Values estimated by a neural network for possibly hypothetical materials (not first-principles results):

We ran ML-r2SCAN on K deposited on CdSe(000-1) and found that its interface energy is -2.1 J m⁻².

When La₃Mg₂Cu₄ [C2/m] is calculated with ML-r2SCAN, the predicted energy gap is 0.0 eV.

When YAg on AlAs(001) is calculated with ML-r²SCAN with HSE06 band edges (remark: this method failed a lab check), the electron barrier height is 0.4 eV.

We ran ML-r2SCAN on Sr₄CaO₅ [C2/m] and found that its ΔHf is -3.0 eV per atom.

When a neutral vacant Ca site (VCa) in Y₅CuAuCa [Fmmm] (Ca-rich) is calculated with ML-PBEsol, the formation energy is 1.4 eV.

We ran ML-r²SCAN+rVV10 with HSE06 band edges on Im-3m Nb(100) on Pmn21 Cu2MgSiSe4(010) (remark: this method failed a lab check) and found that its electron barrier height is 1.1 eV.

We ran ML-r2SCAN on PtHgZn [P-62m] and found that its compression modulus is 128 GPa.

When PbBiFeTiO₆ [Imm2] is calculated with ML-r²SCAN+U, with HSE06's ε∞, the static εr is 67.

When Zr₂O₃(CO₃) [P2₁/c] is calculated with ML-r²SCAN+rVV10, the hole effective mass mh* is 4 m_e.

When In9Si [Cmmm] is calculated with ML-r2SCAN, the predicted energy gap is 0.0 eV.

When La₂GaSn₉ [R3m] is calculated with ML-r2SCAN, the plasma frequency is 3.8 eV.

When the (0001) NaBeP surface [P6₃/mmc] is calculated with ML-r²SCAN+rVV10, the VBM depth below vacuum is 1.7 eV.

We ran ML-RPBE on the (101) surface of Mn4Al9 [Fmm2] and found that its surface energy σ is 1.3 J m⁻².

When melt-quenched amorphous Si₂₈Te₇₂ is calculated with ML-r²SCAN+D3 (remark: a learned potential made the glass), the predicted band gap excluding tail states is 1.3 eV.

When a Ge₂ON₂(100) (Cmc2₁)/SiO₂(10-10) (P3₂21) junction is calculated with ML-r²SCAN+rVV10 with HSE06 band edges, the valence band offset Ev(Ge₂ON₂) − Ev(SiO₂) is 1.2 eV.

We ran ML-r2SCAN on the (103) Au₂Be surface [I4/mmm] and found that its surface energy σ is 1.0 J m⁻².

We ran ML-r2SCAN on FeZr₈S₆ [Pmmn] and found that its compression modulus is 120 GPa.

We ran an ML model of a learned potential on melt-quenched amorphous As₁₇Se₄₆Si₁₃Te₂₄ and found that its specific mass is 4.2 g cm⁻³.

When Y₅Si₂As₂ [Cmce] is calculated with ML-r²SCAN+rVV10, the compression modulus is 79 GPa.

We ran ML-r2SCAN on CrNi₃Ir₆Rh₂ [Pmmm] and found that its elastic shear modulus is 159 GPa.

We ran ML-HSE06, on the structure from r²SCAN on neodymium oxide [Pnma] and found that its clamped-ion dielectric permittivity ε(∞) is 4.3.

When amorphous Nb0.8As0.2O2.06Er0.23 on monolayer WS2 is calculated with ML-r²SCAN with hybrid band edges (remark: a learned potential made the glass; this method failed a lab check; 4f levels left out), the conduction band offset (CBO, Nb₀.₈As₀.₂O₂.₀₆Er₀.₂₃ relative to WS₂) is 0.4 eV.

When K2BeSiS4 [C2] is calculated with ML-r2SCAN (remark: without LO-TO splitting), the highest Γ-point phonon frequency is 622 cm⁻¹.

When a film of TiO₂(101) (I4₁/amd) on InVO₄(112) (Cmcm) is calculated with ML-r²SCAN+rVV10 (remark: this method failed a lab check), the work of separation is 1.0 J m⁻².